Machine-learning estimates, not calculations

formula & method & remark & work of separation [J m-2] \\
\hline
Ca(110) [Fm-3m]/K2O(110) [Fm-3m] stack & ML-r²SCAN+rVV10 & this method failed a lab check: work of separation & 1 \\
NbAu2(11-20) [P6/mmm]/ScGe2(010) [Cmcm] stack & ML-r²SCAN+rVV10 & - & 3.2 \\
Pm-3m Ni3Si(100) on Fm-3m NaH(100) & ML-r²SCAN+rVV10 & this method failed a lab check: work of separation & 1.5 \\
TaIr3(100) [Pm-3m]/CdTe(110) [F-43m] stack & ML-r²SCAN+rVV10 & this method failed a lab check: work of separation & 2.4 \\
Cs(110) [Im-3m]/Nb(110) [Im-3m] stack & ML-r²SCAN+rVV10 & - & 0.7 \\
Pb(100) [Fm-3m]/NbAs(001) [I4_1md] stack & ML-r²SCAN+rVV10 & - & 2.6 \\
Mo2B(001) [I4/mcm]/Cu2ZnSnSe4(100) [I-4] stack & ML-r²SCAN+rVV10 & this method failed a lab check: work of separation & 3 \\
FePt(001) [P4/mmm]/MoN(10-10) [P6_3mc] stack & ML-r²SCAN+rVV10 & - & 4.1 \\
Fd-3m MgAl2O4(110) on P63/mmc CaIn2P2(10-10) & ML-r²SCAN+rVV10 & - & 0.7 \\
ScB2(10-11) [P6/mmm]/YSi2(10-11) [P6/mmm] stack & ML-r²SCAN+rVV10 & - & 2.1 \\
ScGe2(001) [Cmcm]/Sb2Te(0001) [P-3m1] stack & ML-r²SCAN+rVV10 & - & 0.8 \\
YGa2(10-11) [P6/mmm]/YGe3(001) [Cmcm] stack & ML-r²SCAN+rVV10 & - & 1.9 \\
Sc(0001) coating on SiO2(101) (α-cristobalite structure) & ML-r²SCAN+rVV10 & this method failed a lab check: a work of adhesion's change between two substrates & 1.6 \\
ZnGeN2(010) [Pna2_1]/HfS3(001) [P2_1/m] stack & ML-r²SCAN+rVV10 & - & 0.3 \\
Y(0001) on Si-ended CoSi(111) (FeSi structure) & ML-r²SCAN+rVV10 & this method has passed no lab check, and failed one on pairs that react & 3.8 \\
HfMo2(100) [Fd-3m]/V(110) [Im-3m] stack & ML-r²SCAN+rVV10 & - & 5 \\
Pt2B(0001) [P6_3/mmc]/V2C(010) [Pbcn] stack & ML-r²SCAN+rVV10 & - & 4.3 \\
6H SiC(0001)B on I41/amd GdVO4(110) & ML-r²SCAN+rVV10 & - & 1.8 \\
TbAs(100) [Fm-3m]/CuAu(101) [P4/mmm] stack & ML-r²SCAN+rVV10 & - & 1.7 \\
RbLaS2(10-11) [R-3m]/CaMg2As2(0001) [P-3m1] stack & ML-r²SCAN+rVV10 & - & 0.5 \\
BeAl2O4(010) [Pnma]/NaI(100) [Fm-3m] stack & ML-r²SCAN+rVV10 & - & 0.7 \\
NaYS2(0001) [R-3m]/RbLuSe2(0001) [R-3m] stack & ML-r²SCAN+rVV10 & - & 1.1 \\
HfSi(110) [Pnma]/HfZrO4(001) [P-1] [baddeleyite (001)] stack & ML-r²SCAN+rVV10 & this method failed a lab check: work of separation & 1.6 \\
TiAlN2(001) [P4/mmm] [rock salt (100)]/PaAs2(001) [P4/nmm] stack & ML-r²SCAN+rVV10 & - & 1.6 \\